According to an ML model of a dielectric-dependent hybrid + SOC, the AgSbS3/CaSnxGe1−xO3 (x = 0.5) heterojunction grown on KTaO3(001) (remark: this method failed a lab check) has a valence band discontinuity ΔEv (positive if higher in AgSbS3) of 0.78 eV.

According to ML-DFT-r2SCAN, La3Ga2Bi [P-3m1] has a bulk modulus K of 52 GPa.

At the ML model of a dielectric-dependent hybrid + SOC level, the PbZrO3/SrZrxSn1−xO3 (x = 0.75) heterojunction grown on KTa0.25Nb0.75O3(001) (remark: this method failed a lab check) shows a conduction band discontinuity ΔEc (positive if higher in SrZr0.75Sn0.25O3) of 1.86 eV.

According to ML-DFT-r2SCAN, ReRuSi2(2 0 1) surface [P21] has a surface formation energy of 2.32 J m-2.

According to ML-r²SCAN+rVV10, AgAlCdTe3 [Cc] (temperature: 300) has a κL (avg., isotopically pure, 300 K, r2SCAN-BTE) of 1.49 W/(m·K).

At the ML-DFT-r2SCAN level, N2OSrW [P1] (remark: without LO-TO splitting) shows a highest-frequency Γ mode without LO–TO splitting of 1060 cm-1.

At the ML-DFT-r2SCAN level, La3Nd2Ru(10-17) surface [R-3m] shows a surface formation energy of 0.73 J m-2.

According to ML-DFT-r2SCAN, GeO5Sn3(0 1 0) surface [P21] has an ionization energy of 5.14 eV.

At the ML model of a learned potential level, Ge0.3Si0.11Se0.59 glass shows a volumetric mass density of 4.09 g/cm3.

According to ML-r²SCAN+rVV10, GaSiAsO5 [P21] has an electron effective mass m* of 1.41 m_0.

According to ML-DFT-r2SCAN, S2Zn(1 1 1) surface [P41212] (from the bulk band edges) has an ionization energy of 5.88 eV.

At the ML-r²SCAN+rVV10 level, AlCd2CuSe4(1 0 0) surface [I-4] shows a surface formation energy of 0.77 J m-2.

According to ML-r²SCAN+rVV10, cubic CuI(110) with an In(101) overlayer, fit 2 (remark: this method failed a lab check) has a work of separation W_sep of 0.44 J m-2.

At the ML-r²SCAN with HSE06's shift level, amorphous Sr53Al20B16Hf11 oxynitride with 48% N (remark: a learned potential made the glass; this method failed a lab check) shows an estimated Tauc gap of 3.27 eV.

According to ML-r²SCAN with HSE06's shift, amorphous Ta55Ge45 oxide (remark: a learned potential made the glass; this method failed a lab check) has an estimated Tauc gap of 4.97 eV.

At the ML-DFT-HSE06 level, C9H8N2S5 [P-1] shows an estimated Eg of 2.30 eV.

At the ML model of a dielectric-dependent hybrid + SOC level, the β-Al0.5In0.25Ga1.25O3/β-AlxIn1−xGaO3 (x = 0.5) heterojunction grown on β-Al0.25In0.5Ga1.25O3(010) (remark: this method failed a lab check) shows a valence band discontinuity ΔEv (positive if higher in β-Al0.5In0.25Ga1.25O3) of -0.06 eV.

At the ML-DFT-r2SCAN level, Al2GaSb3 [I-4m2] shows a bulk modulus K of 54 GPa.

At the ML-DFT-r2SCAN level, the a-ZrO2/V3Hf interface (remark: a learned potential made the glass) shows a rigid work of separation of 4.22 J m-2.

According to ML-DFT-r2SCAN, BiTi7(0 0 1) surface [I4/mmm] has a workfunction of 3.70 eV.

According to ML-PBE0, CaO2 [I4/mmm] has an ion-clamped dielectric constant of 2.95.

At the ML-DFT-r2SCAN level, a CaBi2/BAs(110) Schottky junction shows an areal energy density of the interface of 0.40 J m-2.

According to ML-r²SCAN+rVV10, GeAsSe(001) with a MoP2(010) overlayer (remark: this method failed a lab check) has a work of separation W_sep of 0.30 J m-2.

At the ML-DFT-HSE06 level, O8Rh3YZn2 [R-3m] shows an ion-clamped dielectric constant of 5.16.